Q: What does ML-r²SCAN with HSE06 band edges give for a Tb-on-Cd substitution (Tb_Cd) in CdSiAsP [I212121, orthorhombic] (remark: further charges may be stable; 4f levels left out)?
A: The transition level above valence band (+1/0) is 1.74 eV.

Task: estimate the ML-hybrid DFT (HSE06) result for an In-on-Cd substitution (In_Cd) in ordered CdTe0.5Se0.5 [P-4m2, tetragonal] (remark: further charges may be stable).
Answer: transition level above valence band (+1/0) 1.36 eV

Q: What does ML-hybrid DFT (HSE06) give for a Cl-on-O substitution (Cl_O) in MgSn2O5 [Cmcm, orthorhombic] (remark: further charges may be stable)?
A: The transition level above valence band (+1/0) is 3.59 eV.

Task: estimate the ML-r²SCAN+rVV10 with HSE06 band edges result for the Cd self-interstitial (Cd_i) in CdTe [P3221, trigonal] (remark: further charges may be stable).
Answer: transition level above valence band (+1/0) 1.09 eV

Q: What does ML-hybrid DFT (HSE06) give for Al vacancy in HgAl4As4Se [F-43m] (remark: further charges may be stable)?
A: The transition level above valence band (+1/0) is 0.66 eV.

Task: estimate the ML-r²SCAN with HSE06 band edges result for an O-site vacancy (V_O) in C2H2N4O3 [P21/c, monoclinic] (remark: further charges may be stable).
Answer: transition level above valence band (+1/0) 0.71 eV

Task: estimate the ML-r²SCAN with HSE06 band edges result for a W-on-Nb substitution (W_Nb) in stibiocolumbite (NbSbO4) (remark: further charges may be stable).
Answer: transition level above valence band (+1/0) 2.95 eV

Task: estimate the ML-hybrid DFT (HSE06) result for Nb on V's site in V2Te2O9 [P21/c] (remark: further charges may be stable).
Answer: transition level above valence band (+1/0) 0.62 eV

Q: What does ML-DD-RSH-CAM give for an Al-on-Cu substitution (Al_Cu) in enargite-type Cu3PSe4 (remark: further charges may be stable)?
A: The transition level above valence band (+1/0) is 0.93 eV.

Task: estimate the ML-hybrid DFT (HSE06) result for a Se-site vacancy (V_Se) in ordered ZnSe0.5S0.5 [P3m1, trigonal] (remark: further charges may be stable).
Answer: transition level above valence band (+1/0) 1.30 eV

Q: What does ML-r²SCAN with HSE06 band edges give for a Se-on-P substitution (Se_P) in PtSi3P2 [P1, triclinic] (remark: further charges may be stable)?
A: The transition level above valence band (+1/0) is 0.97 eV.

Q: What does ML-hybrid DFT (HSE06) give for a Cd-on-S antisite defect (Cd_S) in Mg2CdS3 [Cc, monoclinic] (remark: further charges may be stable)?
A: The transition level above valence band (+1/0) is 2.49 eV.

Task: estimate the ML-r²SCAN with HSE06 band edges result for a N-on-O substitution (N_O) in AlNbO4 [C2/m, monoclinic] (remark: further charges may be stable).
Answer: transition level above valence band (+1/0) 1.20 eV

Q: What does ML-hybrid DFT (HSE06) give for a Co-on-P substitution (Co_P) in ordered LiBeAs0.75P0.25 [F-43m, cubic] (remark: further charges may be stable)?
A: The transition level above valence band (+1/0) is 0.12 eV.

Task: estimate the ML-r²SCAN with HSE06 band edges result for a Sr-on-Ag substitution (Sr_Ag) in ordered Mg0.5Cd0.5SiAg2Te4 [C2, monoclinic] (remark: further charges may be stable).
Answer: transition level above valence band (+1/0) 1.34 eV

Q: What does ML-r²SCAN+rVV10 with HSE06 band edges give for interstitial Zn in ZnGa2Te3Se [P1] (remark: further charges may be stable)?
A: The transition level above valence band (+1/0) is 1.24 eV.